Within ML-r²SCAN, Li5PaO5 (space group C2/m) is found to have a predicted band gap of 3.74 eV.
Sr₇Pu₈NiO₃₂ (space group C2/m, #12) was studied in ML-r2SCAN+U, where its predicted band gap equals 0.90 eV.
Within ML-r²SCAN, Na₂Sc₂Cr₄SiS₁₁ (space group P4/mmm, #123) is found to have a predicted band gap of 0.00 eV.
Within ML-r²SCAN, Mg2BeN2 (space group R-3m) is found to have a predicted band gap of 2.10 eV.
Within ML-r2SCAN+rVV10, Ba3Na4SnSb4S12 (space group P-1) is found to have a predicted band gap of 2.00 eV.
Within ML-r²SCAN, AgSi₂As₃ (space group Imm2, #44) is found to have a predicted band gap of 0.00 eV.
Y₈Sb₃Te₄S (space group R3̄m, #166) was studied in ML-r2SCAN+rVV10, where its predicted band gap equals 0.00 eV.
Within ML-r2SCAN+rVV10, ordered K₁.₅Rb₀.₅BaCeSe₄ (space group P1̄, #2) is found to have a predicted band gap of 1.03 eV.